ML-r2SCAN+U gives monoclinic BaCo4F12 (C2/m, #12) a predicted band-gap energy of 0.6 eV.